Surrogate-model predictions (not calculations)

With ML-r2SCAN meta-GGA, we obtain for the (100) surface of TaPtGe (space group Pnma) a work function of 4.07 eV.